| compound | space group | method | static dielectric constant κ |
|---|---|---|---|
| K8 Se3 Te1 | No. 225 | ML-r2SCAN and r2SCAN+rVV10 | 5.4 |
| Ba2 Ni3 O11 W1 Zn2 | No. 161 | ML-PBEsol+U | 20 |